Estimates, from a fitted model

ML-estimated m_e* [m₀]
cubic silver sulfide (Ag0.51S0.49) (Pm-3m): 0.468
lead cobalt sulfide (Pb0.97Co0.03S): 0.110
Cs2Be3Sn2I6Cl6: 0.89
indium europium antimonide (In0.97Eu0.03Sb): 0.0224
Mn2GeTe4: 0.55
BGaZn2O5 (P63/mmc): 0.372
aluminum chromium selenide (AlCrSe3): 2.58
nickel zinc sulfide (NiZnS2): 1.17